{"formula": "CeVZn3RhAu6", "sg": "Pm", "xc": "ML-DFT (r2SCAN)", "Drude plasma frequency [eV]": 2.88}
{"formula": "tetragonal Mo2Mn4Al3C3", "sg": "No. 115", "xc": "ML-DFT (r2SCAN)", "Drude plasma frequency [eV]": 2.30}
{"formula": "monoclinic Sc6AsSe3S2", "sg": "No. 12", "xc": "an ML model of the bands' velocities (r2SCAN, with PBEsol's spin-orbit correction)", "ħω_p (r²SCAN) [eV]": 3.54}
{"formula": "orthorhombic Ho3Sc4Sn4", "sg": "No. 71", "xc": "ML-DFT (r2SCAN)", "Drude plasma frequency [eV]": 2.01}
{"formula": "hexagonal Cr5ReC6", "sg": "No. 189", "xc": "ML-DFT (r2SCAN)", "ħω_p (r²SCAN) [eV]": 3.57}
{"formula": "monoclinic La4Pd5Au2", "sg": "No. 8", "xc": "ML-DFT (r2SCAN)", "Drude plasma frequency [eV]": 2.85}
{"formula": "rhombohedral Mg6Mn8Al13Co8Si3", "sg": "No. 148", "xc": "ML-DFT (r2SCAN)", "Drude plasma frequency [eV]": 2.13}
{"formula": "Sc2IrFe16", "sg": "R3m", "xc": "ML-DFT (r2SCAN)", "Drude plasma frequency [eV]": 3.00}